Machine-learning estimates, not calculations

FePd (001) (P4/mmm)/ScPt3 (100) (Pm-3m) stack / ML-predicted r2SCAN+rVV10 / work of separation 4.9 J/m²
ZrMo2 (111) (Fd-3m)/BaCl2 (001) (Pnma) stack / ML-predicted r2SCAN+rVV10 (remark: this method failed a lab check: work of separation) / work of separation 0.9 J/m²
Fm-3m PtIn2(110) on Pm-3m LaZn(110) / ML-predicted r2SCAN+rVV10 / work of separation 2.1 J/m²
InSb (100) (F-43m)/FeF2 (001) (P42/mnm) stack / ML-predicted r2SCAN+rVV10 / work of separation 0.9 J/m²
Au (100) (Fm-3m)/SnSe (010) (Cmcm) stack / ML-predicted r2SCAN+rVV10 (remark: this method failed a lab check: work of separation) / work of separation 1.2 J/m²
RuAl (110) in contact with Na2O (111) / ML-predicted r2SCAN+rVV10 (remark: this method failed a lab check: a work of adhesion's change between two substrates) / work of separation 0.6 J/m²
LuRh2 (110) (Fd-3m)/HfRu (100) (Pm-3m) stack / ML-predicted r2SCAN+rVV10 / work of separation 5.3 J/m²
HoMg (110) (Pm-3m)/Cu2O (110) (Pn-3m) stack / ML-predicted r2SCAN+rVV10 (remark: this method failed a lab check: work of separation) / work of separation 3.3 J/m²
P-4m2 CdZnTe2(100) [zincblende (110)] on R-3m KBiS2(10-14) / ML-predicted r2SCAN+rVV10 / work of separation 0.4 J/m²
WP2 (010) (Cmc21)/AlN (10-10) (P63mc) stack / ML-predicted r2SCAN+rVV10 (remark: this method failed a lab check: work of separation) / work of separation 1.9 J/m²
La2Sn2O7 (100) (Fd-3m)/BaHI (001) (P4/nmm) stack / ML-predicted r2SCAN+rVV10 / work of separation 0.4 J/m²
ZrPtGe (100) (Pnma)/Ti (10-11) (P63/mmc) stack / ML-predicted r2SCAN+rVV10 / work of separation 4.1 J/m²
Ni (001) in contact with MoSi2 (101) / ML-predicted r2SCAN+rVV10 (remark: this method has passed no lab check, and failed one on pairs that react) / work of separation 4.4 J/m²
SiO2 (110) (I-42d)/BaGeF6 (10-10) (R-3m) stack / ML-predicted r2SCAN+rVV10 / work of separation 1.3 J/m²
ZrW2 (100) (Fd-3m)/CuCl (100) (F-43m) stack / ML-predicted r2SCAN+rVV10 (remark: this method failed a lab check: work of separation) / work of separation 3.1 J/m²
TiN(001) on YVO4(110) (zircon structure) / ML-predicted r2SCAN+rVV10 (remark: this method failed a lab check: a work of adhesion's change between two substrates) / work of separation 1 J/m²